Machine-learning estimates for known or invented materials:

With ML-r²SCAN, we obtain for the (111) surface of K4Cu2Se2S in Pbcn an IP of 3.16 eV.
Calculations on the H39C22S2Cl9O7 (100) surface in Pca2_1 with ML-r2SCAN+rVV10 yield an IP of 5.77 eV.
With ML-r²SCAN, we obtain for the (100) surface of K2LiSbSe4 in I-4 an IP of 5.98 eV.
With ML-r²SCAN, we obtain for the (001) surface of BiIn4S8 in Cm an IP of 5.75 eV.
With ML-r²SCAN, we obtain for the YAgO2 (111) surface in C2/c an IP of 4.99 eV.
With ML-r2SCAN+U, we obtain for the LiCa6H7O10 (001) surface in C2 an IP of 4.45 eV.
With ML-r2SCAN+rVV10, we obtain for the LiNa2SbSe3 (100) surface in P2_13 an IP of 5.10 eV.
With ML-r²SCAN, we obtain for the (112) surface of Al3TaO7 in Cmcm an IP of 7.33 eV.
With ML-r²SCAN, we obtain for the K3GdV2O8 (0001) surface in P-3m1 an IP of 6.21 eV.
Calculations on the Ca2BeAs2 (011) surface in Pmmn with ML-r2SCAN+rVV10 yield an IP of 3.22 eV.
With ML-r2SCAN+rVV10, we obtain for the KAg3TiS4 (211) surface in P-43m an IP of 4.67 eV.
With ML-r²SCAN, we obtain for the HgO2 (11-2) surface in Pm an IP of 5.87 eV.
Calculations on the AgFeS2 (100) surface in P2_1/m with ML-r²SCAN yield an IP of 5.80 eV.
Calculations on the Tl2ThO5 (101) surface in Pnnm with ML-r²SCAN yield an IP of 6.20 eV.
With ML-r2SCAN+rVV10, we obtain for the Li3In12Sb5Te12 (010) surface in Cmmm an IP of 4.95 eV.
Calculations on the SbSeBr (101) surface in Pnma with ML-r2SCAN+rVV10 yield an IP of 6.12 eV.
With ML-r2SCAN+rVV10, we obtain for the Li3GdCdPtS6 (110) surface in Pnma an IP of 5.28 eV.
Calculations on the Cs3HgH6 (101) surface in P-4c2 with ML-r²SCAN yield an IP of 3.65 eV.
Calculations on the Ba2CaO3 (010) surface in C2/c with ML-r2SCAN+rVV10 yield an IP of 3.09 eV.
With ML-r²SCAN, we obtain for the Ca2BiBr (001) surface in I4_1/amd an IP of 3.95 eV.
Calculations on the Ag6Sb2TeSe3O4 (100) surface in P-1 with ML-r2SCAN+rVV10 yield an IP of 5.47 eV.
With ML-r2SCAN+rVV10, we obtain for the Be5TiN4 (100) surface in Pnnm an IP of 3.27 eV.
With ML-r2SCAN+U+rVV10, we obtain for the Ho2GeO5 (10-2) surface in P2_1/c (remark: 4f levels left out) an IP of 6.76 eV.
With ML-r²SCAN, we obtain for the Be2MgP2 (101) surface in P-4m2 an IP of 4.55 eV.